Every entry in this file is a machine-learned estimate of what the listed functional would return, not a calculated or measured result. Some random noise has been added.

For reference, the estimated HSE binding energy (positive if they attract) (between neutral defects) for a nearest-neighbor Hf_{C}–Sn_{C} pair in cubic diamond (C) is -0.3 eV.
Applied to a carbon dopant on an oxygen site neighboring a tellurium dopant on an oxygen site in wurtzite ZnO (P6_3mc), estimated HSE gives the pair binding energy (positive means attraction) for neutral pair from neutral constituents as 0.9 eV.
The pairing energy (neutral defects, positive means attraction) that estimated HSE assigns to the complex formed by a Si substitutional on O and Mn at an interstitial site in quartz-type germanium dioxide is 3.41 eV.
This section concerns a C–Li defect pair (C_O–Liᵢ) in beta-Ga₂O₃, whose binding energy (positive if they attract) (between neutral defects) in estimated HSE is 1.4 eV.
Applied to Bi on O's site next to Mg on Hf's site in HfO2 (Pca21), estimated HSE gives the E$_{bind}$ (neutral pair from neutral constituents, isolated defects minus complex) as 4.5 eV.
If you need the pair binding energy (energy cost of separating the pair) for neutral defects for the strontium–oxygen complex (Sr_In–Oᵢ) in monoclinic Ga1 In1 O4 Zn1 (P2/m, an ordered alloy), estimated HSE gives 0.24 eV.
The predicted binding energy of the complex for neutral pair from neutral constituents (positive means attraction) for the Bi_Be–Fe_i complex in bromellite (BeO), using estimated HSE, is about -0.70 eV.
Question: For interstitial Cr next to interstitial Hf in monoclinic ZrO2 (P21/c), what is the binding energy Eb for neutral pair from neutral constituents (positive = bound) in estimated HSE? Answer: -0.1 eV.
Entry for Zn on B's site next to interstitial Cl in h-BN: estimated HSE E_bind (neutral pair from neutral constituents, positive = bound) = 2.0 eV.
Q: What is the estimated HSE E_b (neutral defects, energy cost of separating the pair) for a defect pair of the W interstitial and Si replacing O in rutile germania (P4_2/mnm)? A: 3.0 eV.
Evaluating the binding energy (positive if they attract) (between neutral defects) for C on As's site next to Te on As's site in cubic BAs (F-43m) with estimated HSE gives about 2.0 eV.
The estimated HSE data give the E_bind (neutral defects, positive = bound) for C on La's site next to Na on La's site in hexagonal La2O3 (P-3m1) as 3.7 eV.
The estimated HSE functional places the pair binding energy (neutral defects, energy cost of separating the pair) for the niobium-selenium pair (Nb_Zn–Se_Te) in cubic ZnTe at 1.02 eV.
Method: estimated HSE; property: binding energy of the complex for neutral pair from neutral constituents (positive means attraction); structure: the Co–Au complex (Co_Al–Auᵢ) in rhombohedral perovskite LaAlO₃; value: about 0.3 eV.
If estimated HSE is used for Na at an interstitial site complexed with P-site Br in GaP, the resulting complex binding energy (energy released on pairing) for neutral defects is 0.6 eV.
